# Output of a DFT surrogate for materials that may not exist (not simulated directly)

Formula; Space group; Functional; Plasma frequency along the direction where it is lowest [eV]
MgPtIn2; P4/mmm; ML-r²SCAN; 6.74
ScRuIrIn; Pmmm; ML-r²SCAN; 4.72
Ba3NiAu3; C2/m; ML-r2SCAN+rVV10; 2.05
ZrZn4Ga2Co; C2/m; ML-r²SCAN; 2.66
Pd5PtCu4; P4/mmm; ML-r²SCAN; 4.58
La3Fe3IrPt2; P-62m; ML-r²SCAN; 2.06
Bi3WPd12; P4/mmm; ML-r²SCAN; 2.52
Mg3Ni2Ga3; Cmcm; ML-r²SCAN; 3.93